Surrogate-model predictions for known or invented materials

* Al (Fm$\bar{3}$m, #225), S as a dilute alloying solute: ML-r2SCAN heat of solution from its element 0.82 eV